Estimates, from a fitted model

Columns: ML-estimated elastic constant C12 [GPa]; ML-estimated coefficient of thermal conductivity [W/(m K)]
AlGe$_2$As (Fm-3m), 50.1 19
Na$_6$InCl$_9$, 12.3 1.1
silver hydride (AgH), 61 3.5
BaTi$_6$, 44.1 4.7
Sb$_{12}$Pd, 32.1 11
La21Mn8Si12Sb7, 28.7 1.2
Cu$_{0.95}$Au$_{0.05}$, 123 270
Tb2Zr2O7, 106 2.0
CeAg0.5Pd0.5, 48.1 10
Fe$_{0.02}$Pd$_{0.98}$, 165 62
Mn$_3$P$_{13}$, 43.9 15
Ag$_{0.8}$Sb$_{0.2}$, 71 34
Zn$_{0.85}$Cd$_{0.15}$, 41.9 90
FeBi, 50.1 7.4
Cs$_2$AgBi$_{0.98}$La$_{0.02}$Cl$_6$, 20.6 0.39
NaPdCl$_3$ (Pm-3m), 16.2 1.4